To the reader: each result here is what a machine-learned model estimates the named functional would give, not a calculation or measurement. Some random noise has been added.

Our ML-r2SCAN estimate of the relaxed separation work for Au(111) on TaSi2(11-21) (C40 structure) with 7.8e14 Cl atoms per square centimetre trapped beneath the film (remark: not checked against measurements) is 0.1 J/m2.
As for an interface holding H at an areal density of 4.5 nm^-2 between Sb(0001) and C54-type TiSi2(111) (remark: this method has passed no lab check, and failed one on pairs that react), the separation energy per unit area (after relaxation, impurity kept on the side that minimizes the energy) with ML-r2SCAN+rVV10 comes out at 0.6 J/m2.
Density functional theory with ML-r2SCAN+rVV10 puts the work of separation after relaxation for Rh(001) in contact with MoN(10-11) (δ-MoN structure) across an interface containing Cl at 3/4 monolayer coverage (remark: this method has passed no lab check, and failed one on pairs that react) at 1.6 J/m².
For Fe(110)/B-ended TiB2(0001) (aluminium diboride structure) with 4.7e14 atoms/cm² of C between film and substrate (remark: not checked against measurements), the ML-r2SCAN relaxed film-substrate work of separation is about 4.39 J/m2.
Evaluating the relaxed separation work (lower of the values for leaving the impurity on the film or on the substrate) for Sb(0001)/GaN(11-20) (wurtzite structure) with an amount of S equivalent to 1.14 ML between film and substrate (remark: this method failed its lab check) with ML-r2SCAN+rVV10 gives 0.15 J/m2.
With ML-r2SCAN+rVV10, the work of separation after relaxation for In(101) deposited over Ti at 1.17 monolayer coverage on tetragonal zirconia-type HfO2(101) (remark: this method failed a lab check: a work of adhesion's change between two substrates) is 2.5 J/m2.
The ML-r2SCAN result for the work of adhesion (energy per area to part the interface into relaxed surfaces, leaving the impurity where the energy is lower) of Cu(111)/Ti-ended Ti2SC(0001) (211 MAX structure) with F at 9.7 atoms per nm² between film and substrate (remark: not checked against measurements) is 0.2 J/m².
The table lists the ML-r2SCAN relaxed interfacial work of separation for TiN(001) in contact with ε-TaN-type TaN(11-20) across an interface containing 6.4e14 atoms/cm² of C (remark: not checked against measurements) as 0.9 J/m².
[ML-r2SCAN+rVV10] The relaxed adhesion energy (work per area to split the interface, minimized over which surface keeps the impurity) for an interface holding 1/4 ML of Ti between Cu3Au(111) and CaF2(111) (fluorite structure) (remark: this method failed a lab check: a work of adhesion's change between two substrates) is 1.0 J/m².
